A fitted model's guesses for known or invented materials

Calculations on amorphous Ge26S51Te23 with ML-r2SCAN+rVV10 (remark: a learned potential made the glass) yield a Young's modulus E of 16.0 GPa.
With ML-r²SCAN, we obtain for amorphous Hf81B10Al9 (remark: a learned potential made the glass; the modulus is about 15% above a fully relaxed glass's) a Young's modulus E of 103 GPa.
With ML-r2SCAN+rVV10, we obtain for silicon lanthanum aluminum oxide glass (La/(Si+La+Al) = 0.36, Al/(Si+La+Al) = 0.27) (remark: a learned potential made the glass) a Young's modulus E of 83 GPa.
With ML-r2SCAN+rVV10, we obtain for Te-Ge glass (9 at.% Ge, balance Te) (remark: a learned potential made the glass) a Young's modulus E of 19.0 GPa.
With ML-r2SCAN+rVV10, we obtain for amorphous Si84Ba9Ti7 oxide (remark: a learned potential made the glass) a Young's modulus E of 59 GPa.
Calculations on lutetium tungsten oxide glass (W/(Lu+W) = 0.45) with ML-r2SCAN+rVV10 (remark: a learned potential made the glass) yield a Young's modulus E of 67 GPa.
With ML-r2SCAN+rVV10, we obtain for yttrium lanthanum titanium oxide glass (Y<sub>0.78</sub>La<sub>0.12</sub>Ti<sub>0.1</sub>O<sub>1.55</sub>) (remark: a learned potential made the glass) a Young's modulus E of 109 GPa.
With ML-r2SCAN+rVV10, we obtain for Zr-H-O glass (16 at.% H and 6 at.% O, balance Zr, density 1.950 g/cm³) (remark: a learned potential made the glass) a Young's modulus E of 78 GPa.
With ML-r2SCAN+rVV10, we obtain for IGZO glass (In:Ga:Zn = 42:35:23) (remark: a learned potential made the glass) a Young's modulus E of 106 GPa.
Calculations on amorphous Zr57Hf35Ba8 oxide with ML-r2SCAN+rVV10 (remark: a learned potential made the glass) yield a Young's modulus E of 127 GPa.
Calculations on aluminum hafnium yttrium titanium oxide glass (Hf/(Al+Hf+Y+Ti) = 0.27, Y/(Al+Hf+Y+Ti) = 0.2, Ti/(Al+Hf+Y+Ti) = 0.14) with ML-r2SCAN+rVV10 (remark: a learned potential made the glass) yield a Young's modulus E of 137 GPa.
With ML-r2SCAN+rVV10, we obtain for germanium tantalum tungsten oxide glass (Ta/(Ge+Ta+W) = 0.3, W/(Ge+Ta+W) = 0.15) (remark: a learned potential made the glass) a Young's modulus E of 55 GPa.
With ML-r2SCAN+rVV10, we obtain for boron silicon potassium hafnium oxide glass (Si/(B+Si+K+Hf) = 0.31, K/(B+Si+K+Hf) = 0.28, Hf/(B+Si+K+Hf) = 0.07) (remark: a learned potential made the glass) a Young's modulus E of 35.4 GPa.
Calculations on glassy Co-Ta-B (9 at.% Ta and 9 at.% B, balance Co) with ML-r²SCAN (remark: a learned potential made the glass; the modulus is about 15% above a fully relaxed glass's) yield a Young's modulus E of 167 GPa.
Calculations on bismuth titanium oxide glass (Bi<sub>0.82</sub>Ti<sub>0.18</sub>O<sub>1.59</sub>) with ML-r2SCAN+rVV10 (remark: a learned potential made the glass) yield a Young's modulus E of 50.1 GPa.
Calculations on SiAlLaON glass (24.1 at.% Si, 9.6 at.% Al, 6.4 at.% La, 35.3 at.% O and 24.6 at.% N) with ML-r2SCAN+rVV10 (remark: a learned potential made the glass) yield a Young's modulus E of 132 GPa.